AsSe2 [C2], Br on Se's site, in the growth that favours it most by ML-r2SCAN+rVV10 with HSE06 band edges (remark: further charges may be stable) → formation energy with Fermi level at valence band top (charge +1) 0.41 eV